Neural-network predictions for real and hypothetical materials (not simulated directly):

Q: What does ML-r2SCAN give for the neutral point defect V$_{\mathrm{O}}$ in Pb$_2$Ir$_3$O$_8$ in C2/m (O-rich regime)?
A: The formation energy is 2.55 eV.

Task: estimate the ML-RPBE result for the (10-12) surface of Si9C2N4 in P-3c1.
Answer: adsorption energy of OH by RPBE -1.33 eV

Q: What does ML-r2SCAN+rVV10 give for Na$_2$Te(110) with a Ra(110) overlayer (remark: this method failed a lab check)?
A: The work of separation is 0.51 J/m².

Task: estimate the ML-r2SCAN+rVV10 result for Ac4SbSi2O8Br in P4212.
Answer: mean electron effective mass 1.03 m_e

Q: What does ML-HSE06 give for Ce$_3$As$_2$P$_2$O$_{16}$ in P1?
A: The estimated band gap is 2.92 eV.

Q: What does ML-r2SCAN give for La2NiGa12 in P321?
A: The estimated band gap is 0.00 eV.

Task: estimate the ML-r2SCAN result for LiZn(CS$_3$)(SH) in Pmn2$_1$.
Answer: static dielectric constant 6.25

Task: estimate the ML-r2SCAN+U+rVV10 result for FeCo$_3$Ag$_4$F$_{16}$ in I4/m.
Answer: formation energy -1.90 eV/atom

Task: estimate the ML-DD-r2SCANH result for Li$_2$SnO$_3$ in Immm.
Answer: estimated band gap 6.15 eV

Q: What does ML-r2SCAN+rVV10 with HSE06 band edges give for Al(111) on LiTaO3(11−20) (lithium niobate structure)?
A: The electron barrier is 0.81 eV.

Q: What does ML-r2SCAN give for La3Ni on amorphous ZrO2 (remark: a learned potential made the glass; this method failed a lab check)?
A: The effective work function is 3.58 eV.

Q: What does ML-r2SCAN give for Cu$_2$Zn$_2$Ga in C2/m?
A: The shear modulus is 40.0 GPa.

Task: estimate the ML-r2SCAN+rVV10 result for Dy2Mg7Co7Se16S in P21/c.
Answer: shear modulus 39.0 GPa

Q: What does ML-r2SCAN give for Fe$_2$SbP in Pmc2$_1$?
A: The bulk modulus is 89 GPa.

Q: What does ML-r2SCAN give for the neutral point defect V$_{\mathrm{Ga}}$ in ScGaS$_3$ in P3c1 (Ga-rich regime)?
A: The formation energy is 4.51 eV.

Q: What does ML-r2SCANh give for LaY(PO$_4$)$_2$ in Pbam (remark: without LO-TO splitting)?
A: The highest zone-center phonon frequency is 1161 cm-1.